In what follows, the ML-estimated lattice constant c of Cs2AgAlF6 (space group R-3m, No. 166) is taken as 17.12 Å.